{"formula": "Ho2Si2O7", "sg": "P21/c", "xc": "ML-r2SCAN", "F_vib including zero-point energy at 200 K [meV/atom]": 74}
{"formula": "Ir3Pt", "sg": "I4/mmm", "xc": "ML-r2SCAN", "interband ε2 at 0.5 eV": 181}